## crystalline NbAlN$_{2}$ gate on a-HfSiO$_{4}$
ML-r2SCAN results
remark: a learned potential made the glass
unrelaxed W$_{sep}$: 2.01 J/m2

## amorphous Te48S33Ta19 oxide
ML-r2SCAN results
remark: a learned potential made the glass
static relative permittivity: 17.4

## orthorhombic Rb$_{2}$GeTe$_{3}$O$_{12}$ (100) in P222$_{1}$
an ML model of the study of adsorption in HSE06+D4 (starting from r2SCAN's structures) results
ΔE$_{ads}$ of H (HSE06-D4): -2.26 eV

## orthorhombic Mn$_{2}$GeO$_{5}$ in Pbam
ML-HSE06 results
predicted E$_{gap}$: 2.99 eV

## junction between GaAsP (87.5% P) and ZnSe on a (001) GaAs$_{0.6875}$P$_{0.3125}$ substrate
ML-HSE06+SOC results
remark: this method failed a lab check
valence band offset ΔE$_{v}$ (positive if lower in the second layer): 0.53 eV

## orthorhombic CoS (cobalt(II) sulfide) in Cmcm
ML-r2SCAN results
room-temperature resistivity: 36.9 μΩ·cm

## hexagonal Cr$_{2}$AlC (0001) grown on hexagonal MoTe$_{2}$ (0001)
ML-r2SCAN+rVV10 results
remark: this method failed a lab check
work of separation: 1.74 J/m2

## TiAl(101) on KTaO3(110) (cubic perovskite structure)
ML-r2SCAN+rVV10 with HSE06 band edges results
n-SBH: -0.46 eV

## Co$_{0.49}$Fe$_{0.41}$B$_{0.1}$ glass
ML-r2SCAN results
remark: a learned potential made the glass
energy of formation: 0.05 eV atom⁻¹

## K9SnGeSe17 in Pmn21
ML-GW (G0W0 from HSE06) results
predicted E$_{gap}$: 2.55 eV

## fcc Cu (111) grown on hexagonal InN (11$\bar{2}$0)
ML-r2SCAN+rVV10 results
remark: this method failed a lab check
work of separation: 2.09 J/m2

## cubic Ag$_{24}$FeO$_{4}$(VO$_{4}$)$_{7}$ (110) in I23
ML-r2SCAN results
surface formation energy: 0.57 J/m2

## junction between InAlN (18.75% In) and In$_{0.25}$Al$_{0.5625}$Ga$_{0.1875}$N on a (0001) GaN substrate
ML-HSE06+SOC results
remark: this method failed a lab check
conduction band offset ΔE$_{c}$ (positive if lower in the first layer): -0.41 eV

## Mo$_{3}$Ga contact on Si (110), with segregated In
ML-r2SCAN results
γ$_{int}$: 1.14 J/m2

## F-43m BeTe(111)B on Fm-3m KI(110)
ML-r2SCAN+rVV10 with HSE06 band edges results
valence band offset ΔE$_{v}$ (positive if lower in the substrate): 1.83 eV

## trigonal C$_{7}$H$_{5}$N$_{3}$O$_{2}$ in P3m1, at 300 kelvin
ML-r2SCAN results
lattice thermal conductivity κ$_{l}$ in the absence of isotopic disorder: 2.37 W/mK

## tetragonal Cd$_{4}$BeS$_{5}$ in I$\bar{4}$m2, Li$_{\mathrm{Be}}$
ML-r2SCAN with HSE06 band edges results
remark: further charges may be stable
(-/0) charge transition level above the VBM: 0.31 eV

## Mg2Ti3O8 in P63mc, Hg on O's site, in the growth that favours it most
ML-r2SCAN with HSE06 band edges results
remark: further charges may be stable
formation energy with the Fermi level at midgap: 0.80 eV

## ML InSe supported on Cu (111)
ML-r2SCAN+rVV10 with HSE06 band edges results
remark: this method failed a lab check
n-SBH: 0.23 eV

## orthorhombic PbSnTe$_{2}$ (001) in Pmc2$_{1}$, from the bulk band edges
ML-HSE06 results
E$_{vac}$ − E$_{VBM}$: 4.53 eV

## cubic BiPt$_{6}$S$_{8}$ in Fm$\bar{3}$m
ML-r2SCAN results
shear modulus: 27.0 GPa

## orthorhombic NaSrBiMoO$_{6}$ (100) in Pna2$_{1}$
ML-r2SCAN results
E$_{vac}$ − E$_{VBM}$: 6.54 eV

## orthorhombic Ni$_{4}$Pr$_{3}$Te$_{5}$ (010) in Pca2$_{1}$
ML-RPBE results
CO adsorption energy (RPBE): -1.42 eV

## orthorhombic ordered Hf$_{0.125}$Zr$_{0.875}$ in Immm
ML-r2SCAN results
shear modulus: 45.5 GPa